Machine-learning estimates, not calculations

PaN(100) (Fm-3m)/ScAlN2(010) (Pmc21) [wurtzite (10-10)] interface by surrogate r²SCAN+rVV10 (remark: this method failed a lab check: work of separation) → work of separation 1.65 J/m²
ZrRh3(110) (Pm-3m)/ScAs(100) (Fm-3m) interface by surrogate r²SCAN+rVV10 → work of separation 2.95 J/m²
LiGa(110) (Fd-3m)/ScNi2(111) (Fd-3m) interface by surrogate r²SCAN+rVV10 → work of separation 2.8 J/m²
Ru(10-10) (P63/mmc)/ErMg(111) (Pm-3m) interface by surrogate r²SCAN+rVV10 → work of separation 3.99 J/m²
Ti(10-11) (P63/mmc)/AgGaSe2(103) (I-42d) interface by surrogate r²SCAN+rVV10 (remark: this method failed a lab check: work of separation) → work of separation 3.02 J/m²
Ni(111) (Fm-3m)/CaAgAs(10-10) (P-62m) interface by surrogate r²SCAN+rVV10 (remark: this method failed a lab check: work of separation) → work of separation 2.61 J/m²
Zr(0001) on top of BeO(10−10) by surrogate r²SCAN+rVV10 (remark: this method failed a lab check: a work of adhesion's change between two substrates) → work of separation 1.24 J/m²
Nd2O2S(0001) (P-3m1)/CaS(100) (Fm-3m) interface by surrogate r²SCAN+rVV10 → work of separation 0.58 J/m²